ML-r2SCAN meta-GGA predicts that Rb2AuO2 [I4/mmm] has a CBM effective mass of 12 mₑ.
ML-r2SCAN meta-GGA predicts that SrLaZn4 [R-3m] has an estimated VBM–CBM gap of 0.0 eV.